Neural-network predictions (not first-principles results)

Task: estimate the ML-r2SCAN+rVV10 with HSE06 band edges result for Fe substituting for Y (Fe_Y) in BaYAgTe3 (space group Cmcm, #63) (under the most favorable growth conditions for the defect) (remark: further charges may be stable).
Answer: energy of formation for net charge 0 with the electron chemical potential at the VBM 1.3 eV

Task: estimate the ML-r2SCAN with HSE06 band edges result for O on P's site in CdP2 (space group I4122) (in the growth that favours it most) (remark: further charges may be stable).
Answer: energy of formation for net charge 0 with the electron chemical potential at the VBM 2.5 eV

Task: estimate the ML-r2SCAN+rVV10 with HSE06 band edges result for a Se-on-S antisite defect (Se_S) in Cd8S7Se (space group F-43m, #216) (under the most favorable growth conditions for the defect) (remark: further charges may be stable).
Answer: energy of formation for net charge 0 with the electron chemical potential at the VBM 0.0 eV

Task: estimate the ML-r2SCAN with HSE06 band edges result for Pd substituting for Ga (Pd_Ga) in Ga2O3 (space group C2/m, #12) (under the most favorable growth conditions for the defect) (remark: further charges may be stable).
Answer: energy of formation for net charge 0 with the electron chemical potential at the VBM 1.0 eV

Task: estimate the ML-r2SCAN with HSE06 band edges result for F on S's site in Sc2S3 (space group P-1) (in the growth that favours it most) (remark: further charges may be stable).
Answer: energy of formation for net charge 0 with the electron chemical potential at the VBM 1.3 eV

Task: estimate the ML-r2SCAN with HSE06 band edges result for Zr substituting for Y (Zr_Y) in AlY7O12 (space group C2/c, #15) (under the most favorable growth conditions for the defect) (remark: further charges may be stable).
Answer: energy of formation for net charge 0 with the electron chemical potential at the VBM 0.9 eV

Q: What does ML-r2SCAN with HSE06 band edges give for Te substituting for Sb (Te_Sb) in CdSb2O4 (space group P4_2/mbc, #135) (under the most favorable growth conditions for the defect) (remark: further charges may be stable)?
A: The energy of formation for net charge 0 with the electron chemical potential at the VBM is 1.9 eV.

Q: What does ML-r2SCAN with HSE06 band edges give for N substituting for O (N_O) in CaBi2O4 (space group Fd-3m, #227) (under the most favorable growth conditions for the defect) (remark: further charges may be stable)?
A: The energy of formation for net charge 0 with the electron chemical potential at the VBM is 3.5 eV.

Task: estimate the ML-r2SCAN with HSE06 band edges result for Cu substituting for Sr (Cu_Sr) in Sr5CdO6 (space group C2/m, #12) (under the most favorable growth conditions for the defect) (remark: further charges may be stable).
Answer: energy of formation for net charge 0 with the electron chemical potential at the VBM 1.2 eV

Task: estimate the ML-r2SCAN with HSE06 band edges result for an Al-on-P antisite defect (Al_P) in Ca3Al2P4 (space group C2/c, #15) (under the most favorable growth conditions for the defect) (remark: further charges may be stable).
Answer: energy of formation for net charge 0 with the electron chemical potential at the VBM 2.5 eV

Q: What does ML-r2SCAN with HSE06 band edges give for F substituting for O (F_O) in Li2W2O7 (space group P-1, #2) (under the most favorable growth conditions for the defect) (remark: further charges may be stable)?
A: The energy of formation for net charge 0 with the electron chemical potential at the VBM is 1.2 eV.

Task: estimate the ML-r2SCAN+rVV10 with HSE06 band edges result for Cl substituting for Se (Cl_Se) in WSe2 (space group P6_3/mmc, #194) (under the most favorable growth conditions for the defect) (remark: further charges may be stable).
Answer: energy of formation for net charge 0 with the electron chemical potential at the VBM 1.6 eV

Task: estimate the ML-r2SCAN+rVV10 with HSE06 band edges result for a S-on-Cd antisite defect (S_Cd) in Cd4S3Se (space group P-43m, #215) (under the most favorable growth conditions for the defect) (remark: further charges may be stable).
Answer: energy of formation for net charge 0 with the electron chemical potential at the VBM 2.2 eV

Task: estimate the ML-r2SCAN with HSE06 band edges result for Cl substituting for O (Cl_O) in CdV2O6 (space group C2/m, #12) (under the most favorable growth conditions for the defect) (remark: further charges may be stable).
Answer: energy of formation for net charge 0 with the electron chemical potential at the VBM 1.0 eV

Task: estimate the ML-r2SCAN with HSE06 band edges result for Fe substituting for Nb (Fe_Nb) in Ca2LaNbO6 (space group R3, #146) (under the most favorable growth conditions for the defect) (remark: further charges may be stable).
Answer: energy of formation for net charge 0 with the electron chemical potential at the VBM 1.5 eV

Q: What does ML-r2SCAN with HSE06 band edges give for an Er-on-Au antisite defect (Er_Au) in ErAuS2 (space group Pnma, #62) (under the most favorable growth conditions for the defect) (remark: further charges may be stable)?
A: The energy of formation for net charge 0 with the electron chemical potential at the VBM is 4.3 eV.

Q: What does ML-r2SCAN+rVV10 with HSE06 band edges give for a Te-on-S antisite defect (Te_S) in SrLaAgTe2S (space group Cmcm, #63) (under the most favorable growth conditions for the defect) (remark: further charges may be stable)?
A: The energy of formation for net charge 0 with the electron chemical potential at the VBM is 0.1 eV.

Q: What does ML-r2SCAN with HSE06 band edges give for the Mg vacancy (V_Mg) in Cu2MgSiSe3S (space group Cm, #8) (under the most favorable growth conditions for the defect) (remark: further charges may be stable)?
A: The energy of formation for net charge 0 with the electron chemical potential at the VBM is 2.2 eV.

Q: What does ML-r2SCAN with HSE06 band edges give for Pb on Ca's site in CaPb2O3 (space group Pnma) (in the growth that favours it most) (remark: further charges may be stable)?
A: The energy of formation for net charge 0 with the electron chemical potential at the VBM is 0.1 eV.

Task: estimate the ML-r2SCAN+rVV10 with HSE06 band edges result for N vacancy in C9H18ClNO2 (space group P21) (in the growth that favours it most) (remark: further charges may be stable).
Answer: energy of formation for net charge 0 with the electron chemical potential at the VBM 2.7 eV

Q: What does ML-r2SCAN+rVV10 with HSE06 band edges give for C substituting for As (C_As) in Sr6Sb2AsP (space group P2_1/c, #14) (under the most favorable growth conditions for the defect) (remark: further charges may be stable)?
A: The energy of formation for net charge 0 with the electron chemical potential at the VBM is 2.8 eV.

Q: What does ML-r2SCAN+rVV10 with HSE06 band edges give for Pt substituting for Se (Pt_Se) in W3Te2Se4 (space group P-6m2, #187) (under the most favorable growth conditions for the defect) (remark: further charges may be stable)?
A: The energy of formation for net charge 0 with the electron chemical potential at the VBM is 1.5 eV.

Task: estimate the ML-r2SCAN with HSE06 band edges result for interstitial H in YWN3 (space group P21/m) (in the growth that favours it most) (remark: further charges may be stable).
Answer: energy of formation for net charge 0 with the electron chemical potential at the VBM 1.3 eV

Q: What does ML-r2SCAN with HSE06 band edges give for a H interstitial defect (H_i) in Rb2NaBiF6 (space group C2/m, #12) (under the most favorable growth conditions for the defect) (remark: further charges may be stable)?
A: The energy of formation for net charge 0 with the electron chemical potential at the VBM is 2.7 eV.

Q: What does ML-r2SCAN+rVV10 with HSE06 band edges give for N substituting for Te (N_Te) in ScSb3Te6 (space group R-3m, #166) (under the most favorable growth conditions for the defect) (remark: further charges may be stable)?
A: The energy of formation for net charge 0 with the electron chemical potential at the VBM is 3.1 eV.

Task: estimate the ML-r2SCAN+rVV10 with HSE06 band edges result for Se substituting for S (Se_S) in Cu2Ga2Te3S (space group C2, #5) (under the most favorable growth conditions for the defect) (remark: further charges may be stable).
Answer: energy of formation for net charge 0 with the electron chemical potential at the VBM 0.0 eV

Q: What does ML-r2SCAN with HSE06 band edges give for vanadium substituting for Mg in MgS2O5 (space group Pbcn, #60) (under the most favorable growth conditions for the defect) (remark: further charges may be stable)?
A: The energy of formation for net charge 0 with the electron chemical potential at the VBM is 1.3 eV.

Q: What does ML-r2SCAN+rVV10 with HSE06 band edges give for interstitial Se in Cd3Te2Se (space group P3m1) (in the growth that favours it most) (remark: further charges may be stable)?
A: The energy of formation for net charge 0 with the electron chemical potential at the VBM is 1.6 eV.

Q: What does ML-r2SCAN+rVV10 with HSE06 band edges give for Li substituting for Mg (Li_Mg) in Mg2Sn2As3P (space group C2, #5) (under the most favorable growth conditions for the defect) (remark: further charges may be stable)?
A: The energy of formation for net charge 0 with the electron chemical potential at the VBM is 1.4 eV.

Q: What does ML-r2SCAN with HSE06 band edges give for Sb substituting for Pb (Sb_Pb) in Ca2Pb (space group Pnma, #62) (under the most favorable growth conditions for the defect) (remark: further charges may be stable)?
A: The energy of formation for net charge 0 with the electron chemical potential at the VBM is 0.3 eV.

Task: estimate the ML-r2SCAN+rVV10 with HSE06 band edges result for F on S's site in ZrS3 (space group P21/m) (in the growth that favours it most) (remark: further charges may be stable).
Answer: energy of formation for net charge 0 with the electron chemical potential at the VBM 1.9 eV

Q: What does ML-r2SCAN with HSE06 band edges give for Mg substituting for Cu (Mg_Cu) in Cu3PSe4 (space group I-42m, #121) (under the most favorable growth conditions for the defect) (remark: further charges may be stable)?
A: The energy of formation for net charge 0 with the electron chemical potential at the VBM is 1.4 eV.